Be4KP3 [R-3, no. 148] (temperature: 300) was studied in ML-r²SCAN, where its average LTC at 300 K excluding isotope scattering, from r2SCAN Boltzmann transport calculations equals 9 W/(m·K).